Machine-learning estimates, not calculations

4H-SiC [#186], nearest-neighbor Si_{C}–Zn_{Si} pair; ML-estimated HSE06 (remark: shallow levels aren't counted); (+/0) charge transition level above the VBM 0.7 eV
monoclinic HfO2 [P21/c], N on O's site next to Sc on Hf's site; surrogate HSE06 (remark: shallow levels aren't counted); (+/2-) charge transition level above the VBM 2.12 eV